{"compound": "ordered BaSe0.8S0.2", "space_group": "Immm", "system": "lanthanum atom occupying a barium lattice site, in the growth regime where the defect forms most readily", "method": "ML-r2SCAN+rVV10 with HSE06 band edges", "remark": "further charges may be stable", "formation energy with the Fermi level at midgap [eV]": -0.92}
{"compound": "Na2CaMg2Cl8", "space_group": "P-1", "method": "ML-r2SCAN+rVV10", "modulus of rigidity [GPa]": 11.7}
{"compound": "Sc4Zn", "space_group": "I4/mmm", "method": "ML-r2SCAN+rVV10", "bulk modulus B [GPa]": 63}
{"compound": "Cu5H2Cl6F6", "space_group": "C2/m", "method": "ML-HSE06, on the structure from r2SCAN", "high-frequency dielectric constant": 2.95}